Estimates, from a fitted model

Columns: ML-estimated Debye θ [K]; ML-estimated volume per atom [Å³/atom]; ML-estimated thermal conductivity [W/m·K]; ML-estimated compression modulus [GPa]
Mo4Gd0.5Ca1.5Al3C3 = 434 15.18 12.6 145
ErCr3SiPd = 358 15.74 4.99 127
YbPt2Ge = 198 17.39 10.4 153
CeTa2Si2C = 347 16.66 9.6 156
CeNi2P2 = 376 14.92 9.8 110
cubic Rh2TiGe (space group Fm-3m) = 338 13.98 6.8 206
Eu5Bi2.96Sb0.04 = 163 36.3 1.36 35.1
ZnSiMo = 461 14.13 11.5 167
Cs3La3Zn3In4Se15 = 178 30.0 0.57 25.5
SbIr = 256 18.86 28.3 172
PtNbTiVZr = 304 17.02 14.5 169
Co0.133Ni0.057Fe2.805O4 = 536 10.29 7.3 187
GdPt3P = 223 17.16 9.4 169
orthorhombic GdSbPt (space group Pnma) = 242 23.2 2.31 115
LaCdCu4 = 259 16.86 23.1 90
Rb4Re6S13 = 197 23.3 2.35 36.6